According to ML-DFT-r2SCAN, Mg4NbAl in C2/m has an elastic anisotropy index Aᵁ of 1.6.

According to ML-DFT-r2SCAN, Y2Ir2Pd6RhAu2 in R3m has a plasma frequency along the direction where it is lowest of 2.5 eV.

At the ML-r2SCAN+rVV10 level, Cs2Ge2S5 in C2/c (at 300 K) shows a v_median of heat-carrying phonons of 1.3 km/s.

At the ML-r2SCAN+rVV10 shifted to the HSE06 gap level, RbTlBeCl4 in Cm shows a refractive index at 589 nm of 1.8.